Surrogate-model predictions

I-4 Cu2ZnSnS4(100) on R-3m NaN3(01-12) by ML-predicted r2SCAN+rVV10 → work of separation 0.19 J/m²